A fitted model's guesses for known or invented materials (not simulated directly).

When Al4FeTc2Ge3 (space group P1, No. 1) is calculated with ML-r²SCAN, the low-frequency dielectric constant is 45.8.
When Sr3GdFeO6 (space group R-3c, No. 167) is calculated with ML-r²SCAN and HSE06, the low-frequency dielectric constant is 17.2.
We ran ML-r²SCANh on TmAgTe2 (space group P3m1) and found that its low-frequency dielectric constant is 14.3.
When MnZn2Cu2SiS7 (space group I-42m) is calculated with ML-r²SCANh, the low-frequency dielectric constant is 8.6.
When Sr3ZnB5O10(VO4) (space group Pmn21) is calculated with ML-r²SCAN, the low-frequency dielectric constant is 8.7.
When NaBa7Fe2Sn3Nb3O24 (space group R3m, No. 160) is calculated with ML-PBEsol+U, the low-frequency dielectric constant is 48.8.
We ran ML-r²SCANh on CsPaO3 (space group P3m1, No. 156) and found that its low-frequency dielectric constant is 17.0.
When CaEr2O4 (space group Fd-3m, No. 227) is calculated with ML-r²SCAN and HSE06, the low-frequency dielectric constant is 12.6.
We ran ML-r²SCAN and r²SCAN+rVV10 on SrBi2Se4 (space group Cmcm, No. 63) and found that its low-frequency dielectric constant is 67.
We ran ML-r²SCAN on Y2O2(SeO4) (space group I41/acd) and found that its low-frequency dielectric constant is 12.7.
When NbO(AsO4) (space group P4/nmm, No. 129) is calculated with ML-HSE, the low-frequency dielectric constant is 12.9.
We ran ML-r²SCAN0 on Ba5Zn3O8 (space group P-1, No. 2) and found that its low-frequency dielectric constant is 18.5.